However they are worded, all statements below give machine-learned estimates of the named method's results, not calculations or measurements. Some random noise has been added.

Note on a complex of one vacancy and two C on adjoining lattice sites in Si (Fd-3m) after capturing the Mo_i defect (remark: all defects neutral): interstitial-to-cluster binding energy with ML-HSE06 is 3.6 eV.
As for an extra Ru atom between lattice sites at the interface of amorphous SnO2 on Si(001) (remark: an idealized interface; a learned potential made the glass), the dopant segregation energy (best interface site relative to the semiconductor interior, negative if the interface is preferred) with ML-r2SCAN comes out at -0.9 eV.
For a pair of adjacent defects in In2O3 (Ia-3) comprising S occupying one O site and one S atom in place of a host O atom, we find the ML-HSE06 neutral binding energy (referenced to the two isolated neutral defects, positive if pairing is favoured) to be -0.7 eV.
Note on Ru at an interstitial site at the plane of contact between Li and Ge(111) (remark: an idealized interface): segregation energy (best interface site versus semiconductor bulk, negative values favour pile-up) with ML-r2SCAN is -1.6 eV.
Next is an extra Au atom between lattice sites trapped by a dopant-vacancy complex of composition Sb2V in silicon (remark: all defects neutral), where ML-HSE06 puts the binding energy of the added interstitial at about 4.3 eV.
For reference, the ML-HSE06 defect-pair binding energy (all species neutral, positive for attraction) for Cd occupying one Si site directly beside one F atom in place of a host Si atom in Si (Fd-3m) is about 2.39 eV.
In this work, the segregation energy per atom (most stable interface position minus a position inside the semiconductor) for an extra Nb atom between lattice sites at an interface site in the Y5Ge3/Ge(111) stack (remark: an idealized interface) at the ML-r2SCAN level is -3.8 eV.
Property: solute segregation energy (energy with the dopant at its preferred interface site less that with it in the semiconductor); system: one Ga atom in place of a host Ge atom at the buried interface of ZrSi2-covered Ge(110) (remark: an idealized interface); ML-r2SCAN value: -0.30 eV.
Turning to the In(101)-on-zircon-type HfSiO4(101) interface carrying C at a dose of 8.0e14 cm^-2 (remark: this method failed a lab check: a work of adhesion's change between two substrates), the ML-r2SCAN+rVV10 relaxed interfacial work of separation amounts to 0.86 J/m².
Within ML-r2SCAN, the energy of segregation (dopant at the optimal interface site minus dopant in the semiconductor) for BaGe6 on Si(110) with an interstitial Cu atom at the interface (remark: an idealized interface) comes to -1.2 eV.
Here the relaxed separation energy per unit area for the Pd(111)/rutile-type OsO2(110) stack with a sheet density of 6.6e14 S atoms per cm² between the layers (remark: not checked against measurements) is given by ML-r2SCAN as 1.45 J/m².
